All results below come from a machine-learned surrogate that estimates what the named method would give; none is a calculation or measurement. Some random noise has been added.

The surrogate r²SCAN+rVV10 prediction for the work of separation (relaxed separated slabs minus the joined interface, per unit area, with the impurity on its preferred side) of the Ta(110)/tetragonal zirconia-type HfO2(101) interface with an amount of F equivalent to 1 ML (remark: this method failed a lab check: a work of adhesion's change between two substrates) is 0.7 J/m2.
With surrogate HSE06, the association energy (neutral pair from neutral constituents, positive = bound) for Hf$_\text{i}$-v$_\text{Ge}$ in diamond-cubic Ge is 2.5 eV.
The short answer is that the surrogate HSE06 association energy (neutral defects, energy cost of separating the pair) for the N-Sn pair (N_i–Sn_Ge) in zinc-blende Si0.5Ge0.5 (#216, ordered alloy) is 0.29 eV.
The interfacial work of separation that surrogate r2SCAN assigns to a film of Pt(111) on IrO2(110) with Cl at a coverage of 0.42 ML at the interface (remark: not checked against measurements) is about 0.65 J/m2.
